Estimated by a model fitted to DFT

[ML-estimated r²SCAN] SiC (P63mc), Ru migration by the vacancy mechanism, 4H, on C's site, paired with a vacancy of C, charge -1: migration barrier = 4.03 eV
[ML-r²SCAN] GaSb (F-43m), Hf migration by the interstitial mechanism, zinc-blende, charge +1: migration barrier = 1.67 eV